Estimates, from a fitted model

# ML-estimated electrical resistivity ρ [μΩ cm]; ML-estimated melting point T_m [kelvins]; ML-estimated Debye temperature [kelvin]; ML-estimated hardness [GPa]
LaGe3 = 46 1374 288 2.2
GdRu$_2$P$_2$ = 65 2046 343 6.7
LaRhSb3 = 120 1452 245 4.2
EuInCo = 90 1148 211 3.0
ordered TiGe$_{0.5}$Si$_{0.5}$ = 55 1885 529 11
CoS$_{1.062}$Te$_{0.708}$ = 120 1222 347 5.0
Mg$_{0.6}$Ca$_{0.4}$ (Pnma) = 15 945 351 1.6
Ti$_2$Te$_2$Sb = 160 1482 214 2.5
Ca$_5$CeMnSi$_4$ = 160 1552 343 4.2
ErRu6C4 = 100 1971 433 11
FeBiRh = 100 1141 202 3.2
La$_{21}$Ru$_8$Bi$_7$C$_{12}$ = 270 1532 210 3.7
Ca$_2$Ga$_3$Ir = 57 1364 285 4.8
Al(IrTe)$_2$ = 120 1578 206 5.1
Hf$_4$GaC$_3$ (P6$_3$/mmc) = 37 2923 463 7.9
Os$_3$Sb = 66 2115 283 7.4
PrNi$_2$Au$_2$N = 66 1386 238 4.2
ScAsS = 160 1645 410 3.7
Er2Pt2Pb = 35 1865 190 4.2
Nb$_{0.6}$W$_{0.4}$ = 10 2724 303 3.9
LaRh$_2$C$_2$ = 90 1894 353 7.7
Ti$_3$As = 180 1893 330 9
Eu$_{0.92}$Tb$_{0.08}$Sn$_2$ = 80 1225 197 1.6
GdN$_2$ = 140 1869 408 10